# Predictions of a model fitted to DFT for materials that may not exist (not calculations)

Calculations on Al2 Be1 O7 Y2 (P6̄c2) with ML-DFT-HSE06 yield a static k value of 12.
With ML-DFT-r2SCAN, we obtain for barium fluoride (Fm3̄m) a static k value of 7.
Calculations on Ge2 Mn1 Se4 (Cc) with ML-DFT-r2SCAN yield a static k value of 15.
Calculations on ZrO(NO3)2 (C2/c) with ML-DFT-r2SCAN yield a static k value of 8.
With ML-B3LYP, we obtain for copper gallium sulfide (I4̄2d) a static k value of 9.
With ML-DFT-r2SCAN, we obtain for Ba1 O8 Pt1 V2 (C2/m) a static k value of 11.
Calculations on dichromium pentoxide (I432) with ML-r2SCAN+D4 yield a static k value of 8.
Calculations on C₆H₂₀N₂S₆ (P2/c) with ML-r2SCAN and r2SCAN+rVV10 yield a static k value of 4.7.
With ML-r2SCAN and r2SCAN+rVV10, we obtain for Ba2 Se3 Sn3 Te6 (P3m1) a static k value of 28.
With ML-r2SCAN+U and HSE06, we obtain for CuHfSb2O8 (P21) a static k value of 14.
With ML-r2SCAN+rVV10, we obtain for As1 Cd1 In3 Se4 (P1) a static k value of 11.
Calculations on As3 Ba1 Bi1 O3 S4 (C2) with ML-r2SCAN and r2SCAN+rVV10 yield a static k value of 19.
With ML-DFT-r2SCAN, we obtain for Ca3Sc2Si3O12 (Pc) a static k value of 11.
Calculations on Cr5 O8 Sr1 (I4̄) with ML-r2SCAN+U and HSE06 yield a static k value of 16.
With ML-DFT-r2SCAN, we obtain for Cs2 F2 N2 O6 Pb1 (I4₁/amd) a static k value of 14.
Calculations on ZnSO3 (Pbca) with ML-DFT-r2SCAN yield a static k value of 8.
With ML-r2SCAN+U and HSE06, we obtain for chromium niobate (Cmmm) a static k value of 51.
With ML-r2SCAN+rVV10 and HSE06, we obtain for Br2 Sb1 (P2₁/c) a static k value of 12.
Calculations on Be1 S4 Y2 (Fd3̄m) with ML-r2SCAN and r2SCAN+rVV10 yield a static k value of 14.
Calculations on Ac1 Cu1 O2 (R3̄m) with ML-r2SCAN+U and HSE06 yield a static k value of 11.
Calculations on Ca2MnZrO6 (P21/c) with ML-r2SCAN+U and HSE06 yield a static k value of 25.
Calculations on Ba1 N2 Ti1 (Im3̄m) with ML-DFT-r2SCAN yield a static k value of 42.
With ML-r2SCAN+U and HSE06, we obtain for Cr1 Na2 O6 Re1 (P2₁/c) a static k value of 22.
With ML-r2SCAN and r2SCAN+rVV10, we obtain for Be4 O1 Se3 (P4̄3m) a static k value of 8.
Calculations on CuGaSnS4 (P21/c) with ML-r2SCAN and r2SCAN+rVV10 yield a static k value of 11.
With ML-DFT-r2SCAN, we obtain for lanthanum niobate (P1̄) a static k value of 21.
Calculations on gadolinium aluminate (C2/c) with ML-PBE0 yield a static k value of 14.
With ML-r2SCAN and r2SCAN+rVV10, we obtain for Ag1 Ge3 Ir2 S21 Y9 (P6₃) a static k value of 17.
With ML-r2SCAN and r2SCAN+rVV10, we obtain for Ba1 Se3 Si1 (C2/m) a static k value of 13.
Calculations on cesium tetrachlorozincate (I4/mmm) with ML-r2SCAN and r2SCAN+rVV10 yield a static k value of 7.
Calculations on Np3 O24 Se1 Ta3 Y2 (C2/c) with ML-DFT-r2SCAN yield a static k value of 16.
With ML-DFT-r2SCAN, we obtain for N3 P1 Zn2 (Cmc2₁) a static k value of 10.